A fitted model's guesses for real and hypothetical materials (not first-principles results):

We ran ML-r2SCAN with HSE06 band edges on a Li-on-In antisite in Li5InO4 (P2/m) (in the growth that favours it most) (remark: further charges may be stable) and found that its formation energy with Fermi level in mid gap is 0.70 eV.

We ran ML-HSE06 + spin-orbit coupling on AlAs0.6875P0.3125/Al0.3125Ga0.6875As0.75Sb0.25 on GaAs(001) (remark: this method failed a lab check) and found that its electron barrier from the first layer into the second is 0.37 eV.

We ran ML-r2SCAN+rVV10 on a (100)-oriented Ba3SnTe4 surface (Pm-3m) and found that its surface energy is 0.34 J/m2.

We ran ML-GGA-PBEsol on YZrC (C2/m) and found that its predicted band gap is 0.00 eV.

When In2Sn10Pd4Pt6Pb3 (P3m1) is calculated with ML-r2SCAN meta-GGA, the plasma frequency is 4.64 eV.

When LaMn2In (Pmma) is calculated with ML-HSE06 hybrid DFT, the predicted band gap is 0.00 eV.

When CaZn4Ge3 (P4/mmm) is calculated with ML-r2SCAN meta-GGA, the bulk modulus is 69 GPa.

When a dilute Cu solute in Ca (Im-3m) is calculated with ML-r2SCAN meta-GGA, the heat of solution from its element is 0.72 eV.

When a BiOCl (001) [P4/nmm]/YN (100) [Fm-3m] stack is calculated with ML-r2SCAN+rVV10 with HSE06 band edges, the valence offset (film less substrate) is -3.44 eV.

We ran ML-HSE06 hybrid DFT on a (001)-oriented MgBeH4 surface (I41/a) (from the bulk band edges) and found that its ionization energy is 7.40 eV.

We ran ML-r2SCAN meta-GGA on GaAl2P3 (P3m1) and found that its electronic permittivity by r2SCAN is 8.0.

When a neutral Cu vacancy in Cu2Al11 (I-43m) (Cu-rich) is calculated with ML-r2SCAN meta-GGA, the formation energy is 0.75 eV.

We ran ML-r2SCAN meta-GGA on a-AlBiSiOx (Al:Bi:Si = 42:42:16) (remark: a learned potential made the glass) and found that its static dielectric constant is 14.1.

When La7Mg2GaTe11S3 (P-1) is calculated with ML-r2SCAN+rVV10, the hole mass is 0.79 m_e.

When interstitial H in B2O3NH3 (P1) (in the growth that favours it most) is calculated with ML-r2SCAN with HSE06 band edges (remark: further charges may be stable), the formation energy with Fermi level in mid gap is 1.65 eV.

We ran ML-r2SCAN meta-GGA on I and Ho on each other's sites in HoI2 (P63/mmc) (charge: 0) and found that its energy to exchange two nearby atoms is 4.14 eV.